Wherever a method is named below, the value is a machine-learned estimate of what it would give, not a calculation or measurement. Some random noise has been added.

ML-HSE06 predicts the defect-pair binding energy (all species neutral, positive for attraction) for a defect pair in Si with interstitial Ta next to a substitutional N atom to be 2.01 eV.
If ML-HSE06 is used for a single P atom replacing Ge with Pt on a host lattice site as its nearest neighbour in germanium (remark: all defects neutral), the resulting pair binding energy is 1.4 eV.
The value we adopt for the ML-HSE06 pairing energy (isolated neutral defects minus neutral pair, positive if bound) of one P atom in place of a host Ge atom as a nearest neighbour of the Ti_Ge substitutional defect in Ge (Fd-3m) is about 1.3 eV.
Applied to the complex formed when B at an interstitial site joins the Sb4V cluster in Si (remark: all defects neutral), ML-HSE06 gives the binding energy of the added interstitial as about 4.06 eV.
We report the ML-HSE06 pair binding energy (neutral charge states, negative if unbound) for P substituting for Si and W on the Si sublattice on neighbouring sites in Si as about 1.83 eV.
For reference, the ML-HSE06 pairwise binding energy for interstitial Nb in the first coordination shell of B on the Si sublattice in SiGe, ordered as zinc blende (the real alloy is random) (remark: all defects neutral) is 1.7 eV.
Next is Pt at a site normally held by Si with a single Zn atom replacing Si as its nearest neighbour in SiGe (F-43m), where ML-HSE06 puts the defect binding energy (pair and separate parts all uncharged, positive means bound) at 0.2 eV.
We consider an extra Fe atom between lattice sites directly beside Pd occupying one Ge site in Ge (remark: all defects neutral), for which the ML-HSE06 pairwise binding energy is 1.3 eV.
For a system consisting of the Au_Si substitutional defect directly beside one Zr atom in place of a host Ge atom in SiGe, ordered as zinc blende (the real alloy is random), the ML-HSE06 neutral-state binding energy is about 1.6 eV.
For the dopant-decorated vacancy InAs2V in germanium (remark: all defects neutral), ML-HSE06 gives the total cluster binding energy as about 4.2 eV.
In the case of a single Zr interstitial added to the B4V cluster in silicon, the capture energy (drop in energy on adding one neutral interstitial to the neutral cluster) from ML-HSE06 is 4.10 eV.
In ML-HSE06, the defect-pair binding energy (all species neutral, positive for attraction) associated with Zr at an interstitial site paired with substitutional Bi at nearest-neighbour distance in Ge is 0.4 eV.
